Surrogate-model predictions

Q: What does ML-HSE06 hybrid DFT give for a C substitutional on Zr next to a Ge substitutional on Zr (C_Zr–Ge_Zr) in monoclinic ZrO2 (remark: shallow levels aren't counted)?
A: The charge-state transition level (2-/4-) referenced to the VBM is 4.46 eV.

Task: estimate the surrogate HSE06 hybrid DFT result for a C substitutional on Ga next to a vacant Ga site (C_Ga–Va_Ga) in monoclinic Ga2O3 (remark: shallow levels aren't counted).
Answer: charge-state transition level (0/-) referenced to the VBM 1.63 eV

Task: estimate the surrogate HSE06 hybrid DFT result for Al on Hf's site next to Ca on Zr's site in HfZrO4 (space group Pc) (an ordered alloy) (remark: shallow levels aren't counted).
Answer: charge-state transition level (-/3-) referenced to the VBM 1.74 eV

Q: What does ML-HSE06 hybrid DFT give for a substitutional S impurity next to the Na interstitial (S_Si–Na_i) in c-Si (remark: shallow levels aren't counted)?
A: The charge-state transition level (2+/+) referenced to the VBM is 0.09 eV.

Task: estimate the ML-predicted HSE06 hybrid DFT result for Bi on C's site next to interstitial N in C (space group Fd-3m) (remark: shallow levels aren't counted).
Answer: charge-state transition level (0/-) referenced to the VBM 4.64 eV

Task: estimate the ML-predicted HSE06 hybrid DFT result for a vacancy of O next to interstitial Mn in monoclinic HfO2 (space group P21/c) (remark: shallow levels aren't counted).
Answer: charge-state transition level (2+/+) referenced to the VBM 3.4 eV

Task: estimate the ML-predicted HSE06 hybrid DFT result for a Hf substitutional on B next to a Si substitutional on B (Hf_B–Si_B) in hexagonal BN (remark: shallow levels aren't counted).
Answer: charge-state transition level (-/2-) referenced to the VBM 5.2 eV

Task: estimate the surrogate HSE06 hybrid DFT result for a Cd substitutional on Al next to a Fe substitutional on Al (Cd_Al–Fe_Al) in corundum (Al2O3) (remark: shallow levels aren't counted).
Answer: charge-state transition level (0/-) referenced to the VBM 1.69 eV

Q: What does ML-HSE06 hybrid DFT give for a Ga substitutional on Si next to the Cr interstitial (Ga_Si–Cr_i) in 4H-SiC (remark: shallow levels aren't counted)?
A: The charge-state transition level (+/0) referenced to the VBM is 1.6 eV.

Task: estimate the ML-estimated HSE06 hybrid DFT result for a B substitutional on La next to the Mn interstitial (B_La–Mn_i) in hexagonal La2O3 (space group P-3m1, no. 164) (remark: shallow levels aren't counted).
Answer: charge-state transition level (4+/3+) referenced to the VBM 1.4 eV

Q: What does ML-predicted HSE06 hybrid DFT give for Ba on Ga's site next to Sn on Ga's site in wurtzite GaN (space group P63mc) (remark: shallow levels aren't counted)?
A: The charge-state transition level (+/0) referenced to the VBM is 0.7 eV.

Task: estimate the estimated HSE06 hybrid DFT result for B on Ge's site next to Mn on Si's site in zinc-blende SiGe (space group F-43m) (an ordered alloy) (remark: shallow levels aren't counted).
Answer: charge-state transition level (0/-) referenced to the VBM 0.42 eV